Neural-network predictions (not calculations):

| compound | space group | system | theory | remark | result |
|---|---|---|---|---|---|
| SiP | Cmcm | interstitial H atom (Hᵢ) | an ML model of the study of a defect (r²SCAN+rVV10, against HSE06's band edges) | further charges may be stable | defect formation enthalpy at mid-gap EF under the growth conditions most favourable to the defect 1.47 eV |
| barium copper oxide (BaCu₂O₂) | I4₁/amd | substitutional Mg impurity at the Cu site (Mg_Cu), in the growth regime where the defect forms most readily | ML-r²SCAN with HSE06 band edges | further charges may be stable | midgap formation energy 2.39 eV |
| barium thulium oxide (BaTm₂O₄) | Cmcm | substitutional La impurity at the Ba site (La_Ba) | an ML model of the study of a defect (r²SCAN, against HSE06's band edges, with one trapped carrier's self-interaction removed) | further charges may be stable | defect formation enthalpy at mid-gap EF under the growth conditions most favourable to the defect -1.79 eV |
| RbNaZn2P2 | P-3m1 | P vacancy, in the growth that favours it most | ML-r²SCAN with HSE06 band edges | further charges may be stable | midgap formation energy 1.55 eV |
| SrZr(VO₄)₂ | P1̄ | Zr self-interstitial (Zrᵢ), in the growth regime where the defect forms most readily | ML-r²SCAN with HSE06 band edges | further charges may be stable | midgap formation energy 0.72 eV |
| Mg₂ScSbO₆ | P2₁/c | Mg antisite on the Sc site (Mg_Sc), in the growth regime where the defect forms most readily | ML-r²SCAN with HSE06 band edges | further charges may be stable | midgap formation energy -0.32 eV |
| La₂Si₂O₇ | P1̄ | substitutional Cl impurity at the O site (Cl_O), in the growth regime where the defect forms most readily | ML-r²SCAN with HSE06 band edges | further charges may be stable | midgap formation energy 1.46 eV |
| CTiO₄ | I4₁/a | substitutional N impurity at the O site (N_O) | an ML model of the study of a defect (r²SCAN, against HSE06's band edges) | further charges may be stable | defect formation enthalpy at mid-gap EF under the growth conditions most favourable to the defect 3.04 eV |
| KLiTi2B2O8 | I-4 | Li vacancy, in the growth that favours it most | ML-r²SCAN with HSE06 band edges | further charges may be stable | midgap formation energy 0.82 eV |
| SiC | P63mc | Ga on Si's site, in the growth that favours it most | ML-r²SCAN with HSE06 band edges | further charges may be stable | midgap formation energy 1.18 eV |
| strontium titanium oxide (SrTi₄O₉) | P321 | substitutional H impurity at the O site (H_O), in the growth regime where the defect forms most readily | ML-r²SCAN with HSE06 band edges | further charges may be stable | midgap formation energy -0.42 eV |
| Rh2O3(II)-type Ga₂O₃ | - | substitutional N impurity at the O site (N_O), in the growth regime where the defect forms most readily | ML-r²SCAN with HSE06 band edges | further charges may be stable | midgap formation energy 2.91 eV |
| gallium titanium oxide (Ga₄TiO₈) | C2/m | substitutional C impurity at the O site (C_O), in the growth regime where the defect forms most readily | ML-r²SCAN with HSE06 band edges | further charges may be stable | midgap formation energy 2.87 eV |
| magnesium tin oxide (Mg₂Sn₃O₈) | P6₃mc | interstitial Al atom (Alᵢ) | an ML model of the study of a defect (r²SCAN, against HSE06's band edges) | further charges may be stable | defect formation enthalpy at mid-gap EF under the growth conditions most favourable to the defect -1.65 eV |
| lanthanum yttrium telluride (LaYTe₃) | Cmcm | substitutional F impurity at the Te site (F_Te), in the growth regime where the defect forms most readily | ML-r²SCAN+rVV10 with HSE06 band edges | further charges may be stable | midgap formation energy 0.88 eV |
| Al2GeSiTe6 | Cm | F on Ge's site, in the growth that favours it most | ML-r²SCAN+rVV10 with HSE06 band edges | further charges may be stable | midgap formation energy 0.87 eV |